Compound	Symmetry	Functional	Result
triclinic C12H10CuY2O8	P-1, #2	ML-r2SCAN+rVV10	predicted direct band gap 1.98 eV
Ba2TbSbO6	C2/c	ML-r2SCAN shifted to the HSE06 gap	refractive index at 589 nm for light polarized along c 1.96
WCoSn	F-43m	ML-DFT (r2SCAN)	bare conduction-electron plasma energy E_p 2.90 eV
tetragonal GaPt6V	P4/mmm, #123	ML-DFT (r2SCAN)	bulk modulus (K) 247 GPa
orthorhombic Sn4In2Al2ScY2	Imm2, #44	ML-DFT (r2SCAN)	interband ε_2 at 1 eV 50.1
rhombohedral Th5CdSe4	R-3m, #166	ML-DFT (r2SCAN)	Poisson ratio 0.331
C4H10Cl3La2O2U	P-1	ML-r2SCAN+rVV10 shifted to the HSE06 gap	direct optical absorption onset E_onset at 1 μm⁻¹ 3.15 eV
Y4Ti3Cu	Pmm2	ML-DFT (r2SCAN)	bulk modulus (K) 56 GPa
triclinic ZnTa2MgCa2O9	P-1, #2	ML-DFT (r2SCAN)	hole DOS mass m_dh 5.6 m_e
Sb7PSe6	P4/mmm	ML-r2SCAN+rVV10	ρ 6.02 g cm⁻³
Sn4ZnO	C2/c	ML-DFT (r2SCAN)	shear sound velocity 1.55 km s⁻¹
orthorhombic Ir5Zn11Sc3Mg	Fmmm, #69	ML-DFT (r2SCAN)	abs. cross section per particle volume (small sphere in water, 700–1350 nm) 5.37 μm²/μm³
orthorhombic Al5ZrHo3O14	Pccn, #56	ML-DFT (r2SCAN)	SOC-corrected cohesive energy 6.89 eV/atom
tetragonal CoMgLa2Ba	P4/mmm, #123	ML-DFT (r2SCAN)	Young modulus 48.2 GPa
orthorhombic AlGa2Ru3	Cmmm, #65	ML-DFT (r2SCAN)	abs. cross section per particle volume (small sphere in water, 700–1350 nm) 5.39 μm²/μm³
rhombohedral BSF	R3m, #160	ML-r2SCAN+rVV10 and r2SCAN	magnitude of the hydrostatic piezoelectric coefficient d_h 8.50 pC/N